# Properties predicted by machine learning (not first-principles results)

compound & symmetry & system & functional & remark & result \\
\hline
MgY on BeTe(001) & - & - & ML-DFT-r2SCAN & - & interface energy -1.02 J/m² \\
Ca$_{3}$Cu$_{8}$Hf$_{4}$(11$\bar{2}$0) surface & P6$_{3}$mc & - & ML-DFT-r2SCAN & - & work function 3.25 eV \\
CaMn$_{2}$Sb$_{2}$(10$\bar{1}$2) surface & P$\bar{3}$m1 & from the bulk band edges & ML-r2SCAN+rVV10 & - & ionization potential 4.05 eV \\
Rb$_{2}$CaCe$_{2}$HgO$_{6}$ & R$\bar{3}$ & - & ML-DFT-HSE06 & - & predicted band gap 2.15 eV \\
Pt$_{3}$Ga$_{2}$ & Pnma & neutral point defect $\mathrm{V_{Pt}}$, Pt-rich & ML-DFT-r2SCAN & - & formation energy 0.82 eV \\
CaPtO$_{2}$ & P2/m & point defect $\mathrm{H_{i}}$ & ML-DD-RSH-CAM & further charges may be stable & transition level above valence band (+1/0) 2.23 eV \\
Ag2CuAlO4 & P2/m & (201) surface, from the bulk band edges & ML-DFT-HSE06 & - & ionization potential 6.28 eV \\
amorphous SiO$_{2}$/HfO$_{2}$ stack with an oxide layer whose cations are 75% phosphorus and 25% scandium & - & - & ML-DFT-r2SCAN & a learned potential made the glass; this method failed a lab check; the HfO2 is largely crystalline & threshold shift -0.395 V \\